Wherever a method is named below, the value is a machine-learned estimate of what it would give, not a calculation or measurement. Some random noise has been added.

For the dopant segregation energy of a single Zr interstitial located at the Si(110)/BaGe₆ boundary (remark: an idealized interface), ML-estimated r²SCAN yields -1.5 eV.
Note on Au(001) on MgO(001) with Cr at an areal density of 3.8 nm^-2 where the two meet (remark: this method failed a lab check: a work of adhesion's change between two substrates): interfacial work of separation with ML-estimated r²SCAN+rVV10 is 0.8 J/m².
For P on Ge's site next to interstitial Na in zinc-blende SiGe (F-43m, an ordered alloy), the complex binding energy (neutral defects, isolated defects minus complex) expected from ML-estimated HSE is 0.4 eV.
The entry for Sn(100) on rock salt-type TaN(001) with C at 3.1 atoms per nm² where the two meet (remark: this method has passed no lab check, and failed one on pairs that react) records the ML-estimated r²SCAN+rVV10 relaxed film-substrate work of separation as about 1.3 J/m².
The entry for TiN(001) on OsO₂(110) with an amount of Cr equivalent to 0.20 ML between them (remark: not checked against measurements) records the ML-estimated r²SCAN relaxed separation energy per unit area as 1.50 J/m².
As for the complex formed when the Cu_i defect joins the vacancy-centred Al2V cluster in elemental silicon, the sequential binding energy (energy with which the preformed neutral cluster holds one further neutral interstitial) with ML-estimated HSE comes out at 3.0 eV.
The bulk-to-interface transfer energy (dopant energy at the best interface site minus that in the semiconductor) obtained with ML-estimated r²SCAN for a substitutional Zn atom at the buried interface of Hf₄CuSi₄ (relaxed from COD 7213544)-covered SiGe(110) (remark: an idealized interface) is about -1.4 eV.
